Estimated by a model fitted to DFT

estimated HSE06 predicts that Na(Zr)–Si(Zr) in monoclinic ZrO2 (P21/c, no. 14) (remark: shallow levels aren't counted) has a charge-state transition level (0/−) referenced to the VBM of 0.78 eV.
ML-predicted HSE06 predicts that Si(C)–V(C) in 4H-SiC (remark: shallow levels aren't counted) has a charge-state transition level (2+/+) referenced to the VBM of 1.49 eV.